1. monoclinic BaGa₃Si₃Ni₁₂ [P2₁/m, monoclinic]: ML-DFT (LDA) incompressibility 158 GPa
2. tetragonal La₃Cr₂N₆ [I4/mmm, tetragonal]: ML-r2SCAN+rVV10 incompressibility 170 GPa
3. Sn2O2I [I4/mmm]: ML-r2SCAN+rVV10 incompressibility 59 GPa
4. Nb5V3P2O25 [Pmma]: ML-r2SCAN+U incompressibility 121 GPa
5. Sr5La2S2Se6 [P-3m1]: ML-r2SCAN+rVV10 incompressibility 49.1 GPa
6. orthorhombic Mg₃RuN₄ [Immm, orthorhombic]: ML-DFT-PBEsol incompressibility 178 GPa
7. tetragonal Mg₂Ta₂Ni₆B₅N₅ [P4/mmm, tetragonal]: ML-DFT (r2SCAN) incompressibility 246 GPa
8. La4NpN5 [P4/nmm]: ML-DFT (r2SCAN) incompressibility 129 GPa
9. monoclinic KNaMgHgSb₂ [C2/c, monoclinic]: ML-r2SCAN+rVV10 incompressibility 26.3 GPa
10. RbK3Li12Ge4O16 [I4/m]: ML-DFT (r2SCAN) incompressibility 66 GPa
11. tetragonal Hf₆Si₄Ge₂Te₃As₃ [P4mm, tetragonal]: ML-DFT (r2SCAN) incompressibility 90 GPa
12. monoclinic TiV₂WO₁₀ [Pc, monoclinic]: ML-r2SCAN+rVV10 incompressibility 50.6 GPa
13. cubic Y₉Mg₂Ni₃ [F4̄3m, cubic]: ML-DFT (r2SCAN) incompressibility 52 GPa
14. rhombohedral Dy₄S₃ [R3̄m, rhombohedral]: ML-r2SCAN+rVV10 incompressibility 87 GPa
15. cubic YHf₇P₈ [Fm3̄m, cubic]: ML-DFT (r2SCAN) incompressibility 145 GPa
16. hexagonal Cd₂AuVN₄ [P6̄2c, hexagonal]: ML-DFT (r2SCAN) incompressibility 126 GPa
17. triclinic NbVCr₂Ni₂Sn₃ [P1, triclinic]: ML-DFT (r2SCAN) incompressibility 120 GPa
18. orthorhombic U₃Ta₂Fe₈Si₅ [Imm2, orthorhombic]: ML-DFT (r2SCAN) incompressibility 148 GPa
19. trigonal MgBe₂Ti₄Ba₆ [P3m1, trigonal]: ML-DFT (r2SCAN) incompressibility 17.4 GPa
20. tetragonal La₁₂ScMg₃ [P4/mmm, tetragonal]: ML-DFT (r2SCAN) incompressibility 27.8 GPa
21. rhombohedral OsPtAg [R3̄m, rhombohedral]: ML-DFT (r2SCAN) incompressibility 219 GPa
22. monoclinic Zn₂PdIrS₅ [Pm, monoclinic]: ML-DFT-PBEsol incompressibility 98 GPa
23. hexagonal Hf₃Zr₁₂Sn₈Ru [P6̄m2, hexagonal]: ML-DFT (r2SCAN) incompressibility 116 GPa
24. orthorhombic Zn₃SeS₂ [Cmc2₁, orthorhombic]: ML-r2SCAN+rVV10 incompressibility 77 GPa
25. orthorhombic NaVTe₃ [Pnma, orthorhombic]: ML-DFT (r2SCAN) incompressibility 22.3 GPa
26. orthorhombic Pt₂Al [Cmmm, orthorhombic]: ML-DFT (r2SCAN) incompressibility 227 GPa
27. orthorhombic Ti₂ON₂ [Cmc2₁, orthorhombic]: ML-DFT-PBEsol incompressibility 167 GPa
28. monoclinic Ni₃(BO₃)(OH)₂F [Pm, monoclinic]: ML-r2SCAN+rVV10 incompressibility 116 GPa
29. rhombohedral BiMn₂ScO₆ [R3, rhombohedral]: ML-r2SCAN+U incompressibility 151 GPa
30. triclinic La₄SbO₄I [P1̄, triclinic]: ML-r2SCAN+D4 incompressibility 66 GPa
31. In36RhTe17Se18 [P3m1]: ML-DFT (r2SCAN) incompressibility 21.5 GPa
32. cubic MgZr₃N [Pm3̄m, cubic]: ML-DFT (r2SCAN) incompressibility 132 GPa